Estimates for ideal, clean interfaces

crystal & theory & remark & result \\
\hline
Pbam Ru5Si3(100) on P63/mmc Hf(0001) & ML-predicted r2SCAN+rVV10 & - & ideal work of separation (W_sep) 5.19 J m-2 \\
I4/mmm TiGa3(001) on F-43m GaAs(100) & ML-predicted r2SCAN+rVV10 & this method failed a lab check: work of separation & ideal work of separation (W_sep) 1.79 J m-2 \\
Ibam SiS2(010) on P43212 ZnP2(001) & ML-predicted r2SCAN+rVV10 & - & ideal work of separation (W_sep) 0.27 J m-2 \\
P63/mmc WB2(0001) on R-3c Ni3C(01-12) & ML-predicted r2SCAN+rVV10 & - & ideal work of separation (W_sep) 5.23 J m-2 \\
hexagonal Co(0001) on B2 VTc(110) & ML-predicted r2SCAN+rVV10 & - & ideal work of separation (W_sep) 4.97 J m-2 \\
fcc Al(100) on L12 VRh3(100) & ML-predicted r2SCAN+rVV10 & - & ideal work of separation (W_sep) 5.23 J m-2 \\
cubic Co2MnSi(211) on trigonal Ta2C(10-10) & ML-predicted r2SCAN+rVV10 & - & ideal work of separation (W_sep) 4.66 J m-2 \\
PuBr3-type DyCl3(010) on trigonal BaMg2Sb2(10-11) & ML-predicted r2SCAN+rVV10 & - & ideal work of separation (W_sep) 0.35 J m-2 \\
fcc Pd(111) on rhombohedral MoS2(0001) & ML-predicted r2SCAN+rVV10 & this method failed a lab check: work of separation & ideal work of separation (W_sep) 1.48 J m-2 \\
tetragonal TiAl(110) on cubic Si(110) & ML-predicted r2SCAN+rVV10 & this method failed a lab check: work of separation & ideal work of separation (W_sep) 2.81 J m-2 \\
hexagonal Mg(0001) on AlB2-type ThNi2(0001) & ML-predicted r2SCAN+rVV10 & - & ideal work of separation (W_sep) 2.86 J m-2 \\
fcc Ni(100) on cubic AlP(100) & ML-predicted r2SCAN+rVV10 & this method failed a lab check: work of separation & ideal work of separation (W_sep) 3.57 J m-2 \\
P-6m2 MoP(0001) on Cmcm Pd3S(001) & ML-predicted r2SCAN+rVV10 & - & ideal work of separation (W_sep) 3.71 J m-2 \\
Cmcm HfGe2(001) on Pm-3m Cu3Au(100) & ML-predicted r2SCAN+rVV10 & - & ideal work of separation (W_sep) 2.84 J m-2 \\
monoclinic As2Te3(100) on rhombohedral KBrO3(11-20) & ML-predicted r2SCAN+rVV10 & - & ideal work of separation (W_sep) 0.18 J m-2 \\
fcc Pd(111) on trigonal MgCl2(0001) & ML-predicted r2SCAN+rVV10 & this method failed a lab check: work of separation & ideal work of separation (W_sep) 0.41 J m-2 \\
hexagonal PdTe(10-10) on spinel Co3O4(100) & ML-predicted r2SCAN+rVV10 & this method failed a lab check: work of separation & ideal work of separation (W_sep) 1.71 J m-2 \\
Im-3m Cs(100) on I4/mmm ZrAl3(001) & ML-predicted r2SCAN+rVV10 & - & ideal work of separation (W_sep) 0.64 J m-2 \\
W5Si3(101) with an Y(0001) overlayer & ML-predicted r2SCAN+rVV10 & this method has passed no lab check, and failed one on pairs that react & separation work 3.55 J m-2 \\
tetragonal TiAl(001) on cubic YPd3(100) & ML-predicted r2SCAN+rVV10 & - & ideal work of separation (W_sep) 5.39 J m-2 \\
zinc-blende ZnTe(110) on tetragonal AgGaSe2(101) & ML-predicted r2SCAN+rVV10 & - & ideal work of separation (W_sep) 0.28 J m-2 \\
L12 NbIr3(100) on hexagonal TiB2(0001) & ML-predicted r2SCAN+rVV10 & - & ideal work of separation (W_sep) 7.19 J m-2 \\
fcc Ag(111) on A15 Nb3Te(110) & ML-predicted r2SCAN+rVV10 & - & ideal work of separation (W_sep) 2.99 J m-2 \\
monoclinic Pt6Si5(001) on orthorhombic SrSn(001) & ML-predicted r2SCAN+rVV10 & - & ideal work of separation (W_sep) 2.04 J m-2 \\
P4/n SrBr2(100) on Fm-3m Tl2PtCl6(111) & ML-predicted r2SCAN+rVV10 & - & ideal work of separation (W_sep) 0.42 J m-2 \\
tetragonal PdHg(110) on hexagonal AlB2(0001) & ML-predicted r2SCAN+rVV10 & - & ideal work of separation (W_sep) 2.72 J m-2 \\
fcc Pd(111) on tetragonal MnF2(110) & ML-predicted r2SCAN+rVV10 & this method failed a lab check: work of separation & ideal work of separation (W_sep) 0.75 J m-2 \\
cubic GaN(100) on SiC(100) [F-43m] & ML-predicted r2SCAN+rVV10 & - & ideal work of separation (W_sep) 8.75 J m-2 \\
hexagonal TaSi2(0001) on tetragonal PtS(112) & ML-predicted r2SCAN+rVV10 & this method failed a lab check: work of separation & ideal work of separation (W_sep) 3.46 J m-2 \\
Fm-3m TaN(100) on I4/mcm CsN3(112) & ML-predicted r2SCAN+rVV10 & this method failed a lab check: work of separation & ideal work of separation (W_sep) 0.95 J m-2 \\
F-43m AlP(111)B on P-3m1 CaI2(0001) & ML-predicted r2SCAN+rVV10 & - & ideal work of separation (W_sep) 0.21 J m-2 \\
CsCl-type ThTe(100) on tetragonal WO3(001) & ML-predicted r2SCAN+rVV10 & this method failed a lab check: work of separation & ideal work of separation (W_sep) 3.94 J m-2 \\